These calculated values have been blurred a little, so none is exact

1. monoclinic HfO2, nearest-neighbor pair of substitutional La on the Hf sublattice and La replacing a Hf atom: approximate HSE06 (remark: the host may rearrange around La_Hf–La_Hf(0)) E_B (neutral) 1.04 eV
2. diamond cubic Si, nearest-neighbor pair of a Cl atom at an interstitial site and Ge at a Si site: approximate HSE06 binding energy (positive if they attract) (between neutral defects) 0.39 eV
3. HfZrO4 (space group Pc), 1NN complex of one Al atom in place of a host Hf atom with the Ta-on-Hf substitution, an ordered alloy: approximate HSE06 (remark: some electrons of Al_Hf–Ta_Hf(-5) may be the host's own; Al_Hf–Ta_Hf(-5) may not be converged; some electrons of Ta_Hf(-4) may be the host's own) binding energy (positive if they attract) (Al_Hf(-1) + Ta_Hf(-4) → Al_Hf–Ta_Hf(-5)) -0.13 eV
4. alpha-Al2O3 (space group R-3c), C-on-O substitution in the first coordination shell of Zn on the Al sublattice: approximate HSE06 binding energy (attraction positive) for C_O(+2) + Zn_Al(-1) → C_O–Zn_Al(+1) 1.31 eV
5. 4H-SiC (space group P63mc), complex of a Ga atom occupying a Si site and Ge substituting for Si: approximate HSE06 pair binding energy at total charge -1 -0.34 eV
6. alpha-GaN, Li on Ga's site next to Si on Ga's site: approximate HSE06 pair binding energy at total charge +1 0.04 eV
7. α-quartz SiO2, substitutional N on the O sublattice beside a Hf atom occupying a Si site: approximate HSE06 binding energy in the neutral charge state -0.42 eV
8. monoclinic ZrO2 (space group P21/c), F at a site normally held by O as a nearest neighbour of the Al-on-Zr substitution: approximate HSE06 binding energy (positive if they attract) (Fermi level at the conduction band's bottom) 0.76 eV
9. bixbyite In2O3 (space group Ia-3), tin in place of one indium atom next to zinc on the indium site: approximate HSE06 charge-neutral pair binding energy 2.85 eV
10. wurtzite AlN (space group P63mc), Be_Al-S_N complex: approximate HSE06 complex binding energy with E_F at the conduction band's bottom 1.33 eV